Estimates, from a fitted model

# ML-estimated enthalpy of formation [eV/at.]; ML-estimated compression modulus [GPa]; ML-estimated hardness [HV]; ML-estimated Debye characteristic temperature [kelvin]; ML-estimated shear modulus [GPa]
In3Os is -0.09 90 430 260 55
VYO is -2.0 140 746 420 71
Zn3K4I8Br2 is -1.3 12 52 120 6.0
GaNa3N2 is -0.33 59 430 430 34.5
monoclinic TmNaH4 (P21/c) is -0.50 41 240 390 29.7
Sr3Si5 is -0.44 52 490 360 33.5
Fe3Ni2F13 is -2.4 43 370 420 37.6
GaH3 is 0.17 9 180 260 7.9